Estimates from a network trained on simulations for possibly hypothetical materials (not first-principles results)

We ran ML-r2SCAN on BeCa5O6 (space group C2/m, No. 12) and found that its estimated hydrostatic deformation potential of the lowest direct gap (dE/d ln V) is -1.56 eV.